Values estimated by a neural network for real and hypothetical materials (not simulated directly):

Formula & Space group & Case & Method & Remark & Result \\
\hline
Hf$_{2}$Ti$_{9}$Ga$_{6}$CuAu$_{2}$ & No. 11 & - & ML-r2SCAN+rVV10 & - & net magnetic moment μ 0.001 μB per atom \\
Ca$_{3}$PdPt$_{8}$ & No. 160 & - & ML-r2SCAN meta-GGA & - & lowest Drude plasma frequency 3.71 eV \\
ScNb$_{2}$Rh$_{9}$ & No. 123 & - & ML-r2SCAN meta-GGA & - & dip position in the reflection spectrum 550 nm \\
CsNa$_{2}$VIn$_{4}$Se$_{14}$ & No. 121 & - & ML-r2SCAN+rVV10 shifted to the HSE06 gap & - & c-axis refractive index at 589 nm 2.91 \\
Mo$_{2}$CrSi$_{2}$ & No. 71 & - & ML-r2SCAN meta-GGA & - & asymptotic Curie temperature -6 K \\
Na$_{9}$Y$_{3}$Nb$_{14}$Ag$_{4}$O$_{46}$ & No. 164 & - & ML-r2SCAN + spin-orbit coupling & - & r²SCAN bandgap including SOC 2.04 eV \\
I41/amd SrCu2O2(100) on P63/mmc GaS(0001) & - & - & ML-r2SCAN+rVV10 & - & shortest film–substrate distance 2.28 Å \\
Hf3ZrPt12 & P4/mmm & - & ML-r2SCAN meta-GGA & - & unscreened Drude plasma frequency ħω_p 2.09 eV \\
hydrogen chloride (HCl) & No. 63 & - & ML-r2SCAN + spin-orbit coupling & - & spin-splitting coefficient α for conduction electrons 0.0000 eV Å \\
Mg$_{2}$Ir$_{5}$B$_{2}$Ge & No. 127 & - & ML-r2SCAN meta-GGA & - & density ρ 14.2 g cm⁻³ \\
LuInBr$_{6}$ & No. 5 & - & ML-r2SCAN+rVV10 & - & frequency of the highest longitudinal optical (LO) mode at the Γ point 225 cm⁻¹ \\
ZnTaPt$_{2}$ & No. 35 & - & ML-r2SCAN meta-GGA & - & reflectance at a wavelength of 633 nm 55.7 % \\
CdBeSn$_{2}$As$_{4}$ & No. 82 & Ni$_{Sn}$ & ML-HSE06 hybrid DFT & further charges may be stable & E$_{c}$ − ε(+1/0) 0.83 eV \\
MnNb$_{4}$Pt$_{20}$Rh$_{2}$ & No. 215 & - & ML-r2SCAN meta-GGA & - & visible transmittance T$_{vis}$ at a film thickness of 10 nm 11.5 % \\
LaSn$_{2}$RbC & No. 63 & - & ML-r2SCAN meta-GGA & - & interband contribution to ε$_{2}$ at 1 eV 13.5 \\
Cr$_{5}$VPt$_{6}$ & No. 71 & - & ML-r2SCAN meta-GGA & - & elastic tensor component C$_{13}$ 129 GPa \\